calcium monosulfide (CaS) (Fm-3m, No. 225), Co_Ca / ML-r2SCAN with HSE06 band edges (remark: further charges may be stable) / ε(0/-) − Ev 2.42 eV
GeSe2 (P21/c), N on Ge's site / ML-r2SCAN+rVV10 with HSE06 band edges (remark: further charges may be stable) / ε(0/-) − Ev 1.23 eV
CaGa2O4 (Fd-3m), Mg on Ga's site / ML-HSE06 (remark: further charges may be stable) / ε(0/-) − Ev 0.71 eV
RbGe2S3 (R-3m), N on S's site / ML-DD-RSH-CAM (remark: further charges may be stable) / ε(0/-) − Ev 1.51 eV
strontium gallate (SrGa2O4) (P2_1/c, No. 14), Mg_Ga / ML-HSE06 (remark: further charges may be stable) / ε(0/-) − Ev 1.14 eV
Ba1 Ga2 O8 Si2 (C2/c, No. 15), Ni_Ga / ML-HSE06 (remark: further charges may be stable) / ε(0/-) − Ev 2.50 eV
SrSc2S4 (Cmcm), F on S's site / ML-r2SCAN+rVV10 with HSE06 band edges (remark: further charges may be stable) / ε(0/-) − Ev 2.26 eV
Ca1 Cd1 Pb2 Se4 (P2/m, No. 10), V_Ca / ML-r2SCAN+rVV10 with HSE06 band edges (remark: further charges may be stable) / ε(0/-) − Ev 0.01 eV
dibarium titanate (Ba2TiO4) (Pbam, No. 55), N_O / ML-r2SCAN with HSE06 band edges (remark: further charges may be stable) / ε(0/-) − Ev 1.74 eV
K1 Li1 S3 U1 (Cmcm, No. 63), S_i / ML-r2SCAN with HSE06 band edges (remark: further charges may be stable) / ε(0/-) − Ev 1.79 eV
AlVO4 (Pbcn), V on Al's site / ML-r2SCAN with HSE06 band edges (remark: further charges may be stable) / ε(0/-) − Ev 3.08 eV
Cd1 Cu2 Se4 Si1 (I-42m, No. 121), Si_Cu / ML-r2SCAN+rVV10 with HSE06 band edges (remark: further charges may be stable) / ε(0/-) − Ev 1.58 eV
B1 La1 O12 Te3 (C2/c, No. 15), O_i / ML-DD-RSH-CAM (remark: further charges may be stable) / ε(0/-) − Ev 4.15 eV
Ca1 La1 Po4 Y1 (Cm, No. 8), V_Po / ML-r2SCAN with HSE06 band edges (remark: further charges may be stable) / ε(0/-) − Ev 1.35 eV
Cs4 Pa3 S12 U1 (Im-3m, No. 229), U_Cs / ML-HSE06 (remark: further charges may be stable) / ε(0/-) − Ev 1.69 eV
CdSnF6 (R-3), Al on Sn's site / ML-HSE06 (remark: further charges may be stable) / ε(0/-) − Ev 1.66 eV
ordered W0.5Mo0.5S2 (Cmm2, No. 35), Pt_i / ML-HSE06 (remark: further charges may be stable) / ε(0/-) − Ev 1.17 eV
ordered AlSb0.5As0.5 (P-4m2, No. 115), Si_As / ML-r2SCAN+rVV10 with HSE06 band edges (remark: further charges may be stable) / ε(0/-) − Ev 0.03 eV
Hf2 N2 S1 (Immm, No. 71), N_S / ML-r2SCAN with HSE06 band edges (remark: further charges may be stable) / ε(0/-) − Ev 0.42 eV
GeSi (F-43m), Al on Ge's site / ML-r2SCAN with HSE06 band edges (remark: further charges may be stable) / ε(0/-) − Ev 0.03 eV
Ag2 Ge1 Mg1 O4 (I-4, No. 82), N_O / ML-HSE06 (remark: further charges may be stable) / ε(0/-) − Ev 1.73 eV
antimony(III) iodide (SbI3) (R-3, No. 148), Sn_Sb / ML-r2SCAN+rVV10 with HSE06 band edges (remark: further charges may be stable) / ε(0/-) − Ev 0.78 eV
Mg1 S1 Se2 Zn1 (P-4m2, No. 115), C_Se / ML-r2SCAN with HSE06 band edges (remark: further charges may be stable) / ε(0/-) − Ev 1.53 eV
AgFe2InSe4 (I-42m), Fe vacancy / ML-r2SCAN+rVV10 with HSE06 band edges (remark: further charges may be stable) / ε(0/-) − Ev 0.79 eV
BeCN2 (I-4m2), interstitial H / ML-r2SCAN with HSE06 band edges (remark: further charges may be stable) / ε(0/-) − Ev 2.40 eV
K1 Sb1 (P2_1/c, No. 14), C_Sb / ML-r2SCAN+rVV10 with HSE06 band edges (remark: further charges may be stable) / ε(0/-) − Ev 1.00 eV
boron monophosphide (BP) (P6_3mc, No. 186), Si_P / ML-r2SCAN with HSE06 band edges (remark: further charges may be stable) / ε(0/-) − Ev 0.09 eV
Ba5Pt2O9 (P321), Ir on O's site / ML-DD-RSH-CAM (remark: further charges may be stable) / ε(0/-) − Ev 2.61 eV
dysprosium(III) iodate (Dy(IO3)3) (P2_1/c, No. 14), Mg_Dy / ML-r2SCAN with HSE06 band edges (remark: further charges may be stable; 4f levels left out) / ε(0/-) − Ev 1.25 eV
Ba2HfTiO6 (P4mm), Al on Ti's site / ML-r2SCAN with HSE06 band edges (remark: further charges may be stable) / ε(0/-) − Ev 0.77 eV
barium zinc oxide (BaZnO2) (P3_121, No. 152), K_Ba / ML-r2SCAN with HSE06 band edges (remark: further charges may be stable) / ε(0/-) − Ev 0.69 eV
KMoTeO6 (P-31c), Te on K's site / ML-DD-RSH-CAM (remark: further charges may be stable) / ε(0/-) − Ev 3.06 eV